Values estimated by a neural network for known or invented materials (not first-principles results)

When Ge/In0.4375Al0.0625Ga0.5P on Si(001) is calculated with ML-HSE06 with spin–orbit coupling (remark: this method failed a lab check), the valence band discontinuity ΔEv (positive if higher in Ge) is 1.07 eV.
We ran ML-HSE06 with spin–orbit coupling on Al0.625Ga0.375As0.125Sb0.875/AlAs0.125Sb0.875 on GaSb(001) (remark: this method failed a lab check) and found that its valence band discontinuity ΔEv (positive if higher in Al0.625Ga0.375As0.125Sb0.875) is 0.19 eV.
When the Ga0.125In0.875As–In0.1875Al0.8125As0.4375Sb0.5625 heterointerface, coherently strained to (001)-oriented In0.875Ga0.125As is calculated with ML-HSE06 with spin–orbit coupling (remark: this method failed a lab check), the valence band discontinuity ΔEv (positive if higher in In0.875Ga0.125As) is -0.06 eV.
We ran ML-HSE06 with spin–orbit coupling on the In0.1875Al0.125Ga0.6875As–In0.4375Al0.125Ga0.4375As0.5P0.5 heterointerface, coherently strained to (110)-oriented AlAs (remark: this method failed a lab check) and found that its valence band discontinuity ΔEv (positive if higher in In0.1875Al0.125Ga0.6875As) is 0.22 eV.
When the In0.625Al0.375As0.6875Sb0.3125–In0.625Al0.3125Ga0.0625As0.75P0.25 heterointerface, coherently strained to (001)-oriented InAs is calculated with ML-HSE06 with spin–orbit coupling (remark: this method failed a lab check), the valence band discontinuity ΔEv (positive if higher in In0.625Al0.375As0.6875Sb0.3125) is 0.21 eV.
We ran ML-HSE06 with spin–orbit coupling on the In0.6875Ga0.3125As0.625P0.375–InP heterointerface, coherently strained to (110)-oriented InAs (remark: this method failed a lab check) and found that its valence band discontinuity ΔEv (positive if higher in In0.6875Ga0.3125As0.625P0.375) is 0.29 eV.
We ran ML-HSE06 with spin–orbit coupling on In0.5Al0.5As/GaAs0.5Sb0.5 on In0.8125Al0.1875As(001) (remark: this method failed a lab check) and found that its valence band discontinuity ΔEv (positive if higher in In0.5Al0.5As) is -0.62 eV.
When the In0.75Ga0.25As0.9375Sb0.0625–Ga0.3125In0.6875As heterointerface, coherently strained to (110)-oriented InAs is calculated with ML-HSE06 with spin–orbit coupling (remark: this method failed a lab check), the valence band discontinuity ΔEv (positive if higher in In0.75Ga0.25As0.9375Sb0.0625) is 0.03 eV.
We ran ML-HSE06 with spin–orbit coupling on GaAs0.5625Sb0.4375/CdSe on InAs(001) (remark: this method failed a lab check) and found that its valence band discontinuity ΔEv (positive if higher in GaAs0.5625Sb0.4375) is 1.24 eV.
When In0.9375Ga0.0625As/GaAs0.0625P0.3125Sb0.625 on GaSb(001) is calculated with ML-HSE06 with spin–orbit coupling (remark: this method failed a lab check), the valence band discontinuity ΔEv (positive if higher in In0.9375Ga0.0625As) is -0.45 eV.
We ran ML-HSE06 with spin–orbit coupling on the Ge–Si0.75Ge0.125Sn0.125 heterointerface, coherently strained to (001)-oriented Si0.75Ge0.25 (remark: this method failed a lab check) and found that its valence band discontinuity ΔEv (positive if higher in Ge) is 0.45 eV.
When the GaP0.5625As0.4375–Ga0.0625Al0.9375P heterointerface, coherently strained to (001)-oriented In0.0625Al0.9375P is calculated with ML-HSE06 with spin–orbit coupling (remark: this method failed a lab check), the valence band discontinuity ΔEv (positive if higher in GaAs0.4375P0.5625) is 0.86 eV.
We ran ML-HSE06 with spin–orbit coupling on Al0.1875Ga0.8125P/In0.8125Al0.1875As on GaAs(001) (remark: this method failed a lab check) and found that its valence band discontinuity ΔEv (positive if higher in Al0.1875Ga0.8125P) is -0.56 eV.
When GaAs0.875Sb0.125/In0.5Al0.4375Ga0.0625As on In0.3125Ga0.6875As(001) is calculated with ML-HSE06 with spin–orbit coupling (remark: this method failed a lab check), the valence band discontinuity ΔEv (positive if higher in GaAs0.875Sb0.125) is 0.37 eV.
We ran ML-HSE06 with spin–orbit coupling on the GaSb–Ga0.375In0.625As heterointerface, coherently strained to (001)-oriented InAs (remark: this method failed a lab check) and found that its valence band discontinuity ΔEv (positive if higher in GaSb) is 0.47 eV.
When GaAs0.125P0.875/Al0.25Ga0.75As0.0625P0.9375 on GaP(110) is calculated with ML-HSE06 with spin–orbit coupling (remark: this method failed a lab check), the valence band discontinuity ΔEv (positive if higher in GaAs0.125P0.875) is 0.20 eV.
When the Ga0.875In0.125As–MgSe heterointerface, coherently strained to (001)-oriented Zn0.5625Cd0.4375Se is calculated with ML-HSE06 with spin–orbit coupling (remark: this method failed a lab check), the valence band discontinuity ΔEv (positive if higher in In0.125Ga0.875As) is 1.91 eV.
When the In0.125Ga0.875As0.25Sb0.75–Mg0.3125Zn0.6875Te heterointerface, coherently strained to (001)-oriented MgS0.3125Te0.6875 is calculated with ML-HSE06 with spin–orbit coupling (remark: this method failed a lab check), the valence band discontinuity ΔEv (positive if higher in In0.125Ga0.875As0.25Sb0.75) is 0.94 eV.
We ran ML-HSE06 with spin–orbit coupling on the InSb0.1875As0.8125–InP heterointerface, coherently strained to (110)-oriented InP (remark: this method failed a lab check) and found that its valence band discontinuity ΔEv (positive if higher in InAs0.8125Sb0.1875) is 0.91 eV.
We ran ML-HSE06 with spin–orbit coupling on In0.375Ga0.625As0.3125P0.6875/Cd0.5625Mg0.4375S on GaAs(001) (remark: this method failed a lab check) and found that its valence band discontinuity ΔEv (positive if higher in In0.375Ga0.625As0.3125P0.6875) is 1.53 eV.
We ran ML-HSE06 with spin–orbit coupling on In0.125Al0.875As0.5P0.5/In0.6875Al0.3125P on In0.125Al0.875As(110) (remark: this method failed a lab check) and found that its valence band discontinuity ΔEv (positive if higher in In0.125Al0.875As0.5P0.5) is -0.01 eV.
When the Ge–Si0.46875Ge0.46875Sn0.0625 heterointerface, coherently strained to (001)-oriented GaAs is calculated with ML-HSE06 with spin–orbit coupling (remark: this method failed a lab check), the valence band discontinuity ΔEv (positive if higher in Ge) is 0.29 eV.
When Ge/GaAs0.4375P0.4375Sb0.125 on Si(110) is calculated with ML-HSE06 with spin–orbit coupling (remark: this method failed a lab check), the valence band discontinuity ΔEv (positive if higher in Ge) is 0.60 eV.
When the Ga0.5In0.5As–Ga0.6875In0.3125P heterointerface, coherently strained to (110)-oriented GaAs is calculated with ML-HSE06 with spin–orbit coupling (remark: this method failed a lab check), the valence band discontinuity ΔEv (positive if higher in In0.5Ga0.5As) is 0.65 eV.
We ran ML-HSE06 with spin–orbit coupling on the ZnS0.375Se0.5625Te0.0625–GaSb heterointerface, coherently strained to (001)-oriented CdSe (remark: this method failed a lab check) and found that its valence band discontinuity ΔEv (positive if higher in ZnS0.375Se0.5625Te0.0625) is -1.19 eV.
We ran ML-HSE06 with spin–orbit coupling on the Al0.375Ga0.625As0.375P0.625–AlP0.4375As0.5625 heterointerface, coherently strained to (110)-oriented GaAs (remark: this method failed a lab check) and found that its valence band discontinuity ΔEv (positive if higher in Al0.375Ga0.625As0.375P0.625) is 0.32 eV.
When the Ga0.3125Al0.6875As–Ge heterointerface, coherently strained to (001)-oriented GaP0.5Sb0.5 is calculated with ML-HSE06 with spin–orbit coupling (remark: this method failed a lab check), the valence band discontinuity ΔEv (positive if higher in Al0.6875Ga0.3125As) is -0.98 eV.
We ran ML-HSE06 with spin–orbit coupling on the In0.25Ga0.75As0.4375P0.5625–InAs heterointerface, coherently strained to (001)-oriented InAs (remark: this method failed a lab check) and found that its valence band discontinuity ΔEv (positive if higher in In0.25Ga0.75As0.4375P0.5625) is 0.16 eV.
We ran ML-HSE06 with spin–orbit coupling on Zn0.5625Cd0.4375Se/GaAs0.0625Sb0.9375 on InP(001) (remark: this method failed a lab check) and found that its valence band discontinuity ΔEv (positive if higher in Zn0.5625Cd0.4375Se) is -1.64 eV.
When the Ga0.875In0.125As–Ga0.125Al0.875As heterointerface, coherently strained to (001)-oriented Si0.875Ge0.125 is calculated with ML-HSE06 with spin–orbit coupling (remark: this method failed a lab check), the valence band discontinuity ΔEv (positive if higher in In0.125Ga0.875As) is 0.57 eV.
When the InAs–Ga0.6875Al0.3125As heterointerface, coherently strained to (001)-oriented In0.875Al0.125P is calculated with ML-HSE06 with spin–orbit coupling (remark: this method failed a lab check), the valence band discontinuity ΔEv (positive if higher in InAs) is 0.24 eV.
We ran ML-HSE06 with spin–orbit coupling on the Ga0.6875In0.3125As–In0.75Al0.125Ga0.125P heterointerface, coherently strained to (001)-oriented GaAs (remark: this method failed a lab check) and found that its valence band discontinuity ΔEv (positive if higher in In0.3125Ga0.6875As) is 0.58 eV.